hexagonal Zr26AgBi3P12 [P6_3/mcm, hexagonal]; ML-r²SCAN; shear modulus 69 GPa